Values estimated by a neural network for materials that may not exist (not calculations).

a-Se$_{65}$Ge$_{27}$As$_{8}$ by ML-r²SCAN+D3 (remark: a learned potential made the glass) -> E$_{form}$ -0.15 eV/atom
a-Sc$_{2}$O$_{3}$-Ga$_{2}$O$_{3}$ (46 mol% Ga$_{2}$O$_{3}$, balance Sc$_{2}$O$_{3}$) by ML-DFT-r2SCAN (remark: a learned potential made the glass) -> E$_{form}$ -2.91 eV/atom
amorphous As86La14 oxide by ML-DFT-r2SCAN (remark: a learned potential made the glass) -> E$_{form}$ -2.04 eV/atom
a-SiO$_{2}$-Ta$_{2}$O$_{5}$-SrO (molar ratio 61.3:22.7:16) by ML-DFT-r2SCAN (remark: a learned potential made the glass) -> E$_{form}$ -3.00 eV/atom
a-Si$_{0.82}$Sc$_{0.18}$O$_{1.21}$N$_{0.47}$ by ML-DFT-r2SCAN (remark: a learned potential made the glass) -> E$_{form}$ -2.44 eV/atom
a-SiO$_{2}$-TiO$_{2}$-Al$_{2}$O$_{3}$ (molar ratio 53.4:33:13.6) by ML-DFT-r2SCAN (remark: a learned potential made the glass) -> E$_{form}$ -2.99 eV/atom
a-La$_{0.75}$Si$_{0.25}$O$_{1.42}$N$_{0.14}$ by ML-DFT-r2SCAN (remark: a learned potential made the glass) -> E$_{form}$ -3.27 eV/atom
a-Ta$_{0.64}$Al$_{0.29}$Y$_{0.07}$O$_{1.75}$N$_{0.26}$ by ML-DFT-r2SCAN (remark: a learned potential made the glass) -> E$_{form}$ -2.74 eV/atom
a-Si$_{0.95}$Al$_{0.05}$O$_{1.09}$N$_{0.59}$ by ML-DFT-r2SCAN (remark: a learned potential made the glass) -> E$_{form}$ -2.16 eV/atom
a-S$_{37}$Te$_{26}$Se$_{26}$Sb$_{11}$ by ML-r²SCAN+D3 (remark: a learned potential made the glass) -> E$_{form}$ 0.02 eV/atom
a-Ga$_{2}$O$_{3}$-Al$_{2}$O$_{3}$-La$_{2}$O$_{3}$ (20 mol% Al$_{2}$O$_{3}$ and 18 mol% La$_{2}$O$_{3}$, balance Ga$_{2}$O$_{3}$) by ML-DFT-r2SCAN (remark: a learned potential made the glass) -> E$_{form}$ -2.70 eV/atom
amorphous Si42Mg37Zr14Sr7 oxide by ML-DFT-r2SCAN (remark: a learned potential made the glass) -> E$_{form}$ -3.06 eV/atom
a-S$_{89}$Sb$_{6}$Ga$_{5}$ by ML-r²SCAN+D3 (remark: a learned potential made the glass) -> E$_{form}$ -0.03 eV/atom
a-Si$_{0.92}$Ti$_{0.08}$O$_{1.66}$N$_{0.23}$ by ML-DFT-r2SCAN (remark: a learned potential made the glass) -> E$_{form}$ -2.66 eV/atom
a-Si$_{0.62}$Ta$_{0.23}$Y$_{0.15}$O$_{1.02}$N$_{0.68}$ by ML-DFT-r2SCAN (remark: a learned potential made the glass) -> E$_{form}$ -2.22 eV/atom
amorphous Se69La25Y6 oxynitride with 26% N by ML-DFT-r2SCAN (remark: a learned potential made the glass) -> E$_{form}$ -1.80 eV/atom